Compound; Method; Remark; Conduction band offset ΔE_c (positive if lower in Al0.6875Ga0.3125As0.1875Sb0.8125) [eV]
Al0.6875Ga0.3125As0.1875Sb0.8125/In0.75Ga0.25As0.3125P0.6875 interface, (001) orientation, at the in-plane lattice constant of InP; ML-HSE06+SOC; this method failed a lab check; -0.74